Ru₂Si/Ge(001) by ML-r²SCAN with HSE06 band edges (remark: this method failed a lab check) → barrier height ΦBn 0.62 eV
Rb₅Na₂MnSi₈ in R-3c, no. 167 by ML-DFT-r2SCAN → formation energy per atom -0.06 eV atom⁻¹